Machine-learning estimates, not calculations

Nb2Se3(10-1)/InP(110) stack by ML-estimated r2SCAN+rVV10 (remark: this method failed a lab check: work of separation) => work of separation 0.4 J/m²